compound, symmetry, system, method, remark, result
1L InSe contacted by Sb(01-12), -, -, ML-r2SCAN+rVV10 with HSE06 band edges, this method failed a lab check, n-type SBH 0.28 eV
Ge2TeS, R3m, P-on-Te substitution (P_Te), ML-hybrid DFT (HSE06), further charges may be stable, (0/-) level relative to the valence band maximum 0.01 eV
BaZrO3, Pm-3m, interstitial O, ML-hybrid DFT (HSE06), further charges may be stable, (0/-) level relative to the valence band maximum 2.44 eV
"zirconium lanthanum bismuth oxide glass (La/(Zr+La+Bi) = 0.22, Bi/(Zr+La+Bi) = 0.1)", -, -, ML-r2SCAN+rVV10, a learned potential made the glass, formation energy E_f -3.50 eV/atom